ML-r2SCAN gives Sr5InGa2 (I4/mcm) a least unscreened plasma energy over polarisations of 1.57 eV.
ML-r2SCAN predicts that orthorhombic Au2 Ca1 P6 (#71) has a least unscreened plasma energy over polarisations of 1.30 eV.